A fitted model's guesses for materials that may not exist

crystal & space group & method & remark & ω_max(Γ) [cm^-1] \\
\hline
Ca2TiNbO6 & P21/m & ML-r²SCAN+U & without LO-TO splitting & 785 \\
Gd(SeO3)Cl & Pnma & ML-DFT (r2SCAN) & without LO-TO splitting & 877 \\
In2Zn3F8 & C2/m & ML-r²SCAN+rVV10 & without LO-TO splitting & 431 \\
Bi2CaF8 & I4/mmm & ML-DFT (r2SCAN) & without LO-TO splitting & 438 \\
MgAu & P4/nmm & ML-DFT (r2SCAN) & without LO-TO splitting & 250 \\
CdBeNa2B2Se6 & R3 & ML-DFT (r2SCAN) & without LO-TO splitting & 769 \\
Sr5Fe3Mo2RhO14 & P21 & ML-r²SCAN+U & without LO-TO splitting & 771 \\
RbNaZn2P2 & P-3m1 & ML-DFT (r2SCAN) & without LO-TO splitting & 315 \\
BaH2Se2O8 & P2_1/c & ML-DFT (r2SCAN) & without LO-TO splitting & 3275 \\
CoMo3 & Pm-3n & ML-DFT (r2SCAN) & without LO-TO splitting & 285 \\
PbBaCl2F2 & P4mm & ML-r²SCAN+rVV10 & without LO-TO splitting & 289 \\
In8Cl3F21 & P1 & ML-DFT (r2SCAN) & without LO-TO splitting & 582 \\
Sn3HgSe7 & R-3 & ML-r²SCAN+rVV10 & without LO-TO splitting & 236 \\
CoMo2B2 & Immm & ML-DFT (r2SCAN) & without LO-TO splitting & 638 \\
BaK2P2S2O13 & P1 & ML-DFT (r2SCAN) & without LO-TO splitting & 1326 \\
BeHgSe2 & Pna2_1 & ML-DFT (r2SCAN) & without LO-TO splitting & 498 \\
AlNiCoMn & P6_3/mmc & ML-DFT (r2SCAN) & without LO-TO splitting & 343 \\
Sc5Zr14HfN22 & P6_3/mmc & ML-DFT (r2SCAN) & without LO-TO splitting & 672 \\
Co2In9 & P21/c & ML-DFT (r2SCAN) & without LO-TO splitting & 222 \\
CoCrMgO4 & P2_12_12 & ML-DFT (r2SCAN) & without LO-TO splitting & 692 \\
NaRb2PO4 & P2_13 & ML-DFT (r2SCAN) & without LO-TO splitting & 1046 \\
GdLiSe2 & R-3m & ML-r²SCAN+rVV10 & without LO-TO splitting & 240 \\
zircon-type SmAsO4 & - & ML-DFT (r2SCAN) & without LO-TO splitting & 890 \\
BeHg2Te3 & Cmc2_1 & ML-r²SCAN+rVV10 & without LO-TO splitting & 438 \\